In₁.₉₄Sn₀.₀₆O₃.₀₁ / ML-estimated band gap / 3.37 eV